# Output of a DFT surrogate for real and hypothetical materials

Calculations on Y vacancy in YMgAlGeO6 in Ibca with ML-HSE (remark: further charges may be stable) yield a (1−/0) acceptor level above the valence band of 1.61 eV.

With ML-r²SCAN, we obtain for the (001) surface of MnNb2O6 in Pbcn (from the bulk band edges) an ionisation energy of 6.35 eV.